## Nb4Tl8InIrS25 (space group C2/c)
ML-r2SCAN+rVV10 results
effective mass of electrons: 2.06 m_0

## C$_{13}$H$_{10}$FI$_{2}$N (space group C2/c)
ML-r2SCAN+rVV10 results
estimated E$_{gap}$: 3.04 eV

## Cr2CoIr2SeS7 (space group Cm)
ML-r2SCAN+rVV10 results
hole effective mass: 1.44 m_0

## YInW$_{2}$S$_{6}$ (space group I4$_{1}$/a), antisite sulfur on the yttrium sublattice (S$_\text{Y}$)
ML-HSE06 results
remark: further charges may be stable
donor level (+/0) above E$_{v}$: 0.27 eV

## Ti$_{8}$As$_{2}$S$_{9}$ (space group C2/m)
ML-r2SCAN results
remark: without LO-TO splitting
highest phonon wavenumber at q = 0 (without LO–TO splitting): 389 cm-1

## 2L-PtAgP$_{2}$Se$_{6}$
ML-r2SCAN+rVV10 results
remark: this method failed a lab check
work of separation: 0.293 J m-2

## CdZn$_{4}$Te$_{5}$ (space group I$\bar{4}$)
ML-r2SCAN+rVV10 results
bulk modulus B: 50.2 GPa

## NbV3C2 (space group Imma)
ML-r2SCAN results
room-temperature resistivity: 29.1 micro-ohm cm

## Ca$_{2}$CoGaO$_{5}$ (space group Ima2), Ga–Co antisite pair, charge: 0
ML-r2SCAN+U results
close anti-site pair energy: 0.40 eV

## AlN(0001) covered by PtBi
ML-r2SCAN results
interfacial energy: 1.99 J m-2

## NiSn(InO$_{3}$)$_{2}$ (space group P2/c)
ML-r2SCAN+U results
elastic shear modulus: 73 GPa

## Mg$_{5}$Ga$_{2}$Ta (space group I4/mmm)
ML-r2SCAN results
bulk modulus B: 64 GPa

## N-terminated diamond(110) covered by Hf$_{2}$Ga
ML-r2SCAN results
interfacial energy: 4.11 J m-2

## PdAu$_{2}$Bi$_{4}$ (space group R$\bar{3}$m), (11$\bar{2}$0) facet
ML-RPBE results
E$_{ad}$ of H using RPBE: 0.30 eV

## amorphous SiO$_{2}$/HfO$_{2}$ gate stack with 75% Pb–25% Ga oxide dipole layer
ML-r2SCAN results
remark: a learned potential made the glass; this method failed a lab check; the HfO2 is largely crystalline
ΔV$_{T}$: -0.769 V

## RuAl(110)/ML PtSe$_{2}$ contact
ML-r2SCAN+rVV10 with HSE06 band edges results
remark: this method failed a lab check
electron injection barrier: 1.11 eV

## Ru(10$\bar{1}$0)/ML PtSe$_{2}$ contact
ML-r2SCAN+rVV10 results
unrelaxed work of separation W$_{sep}$: 2.58 J m-2

## Sn(100) in contact with MgCO$_{3}$(10$\bar{1}$4) (calcite type)
ML-r2SCAN+rVV10 results
remark: this method failed a lab check
work of separation: 0.33 J m-2

## Gd$_{2}$FeCoB$_{2}$ (space group P$\bar{4}$m2)
ML-r2SCAN+rVV10 results
estimated E$_{gap}$: 0.00 eV

## AlN(10$\bar{1}$0)/NaBr(100) junction
ML-r2SCAN+rVV10 results
remark: this method failed a lab check
work of separation: 0.61 J m-2

## 2L-Au$_{2}$S
ML-r2SCAN+rVV10 results
remark: this method failed a lab check
work of separation: 0.357 J m-2

## Ca2ZnFe6Ni4Pt3 (space group R-3m)
ML-r2SCAN results
E$_{f}$: -0.25 eV per atom

## Al$_{16}$CoCu$_{7}$Rh$_{32}$ (space group I4/mmm), (103) facet
ML-r2SCAN results
electron work function: 4.56 eV

## CaMg$_{3}$GeN$_{4}$ (space group I4$_{1}$/a)
ML-r2SCAN results
effective mass of electrons: 0.28 m_0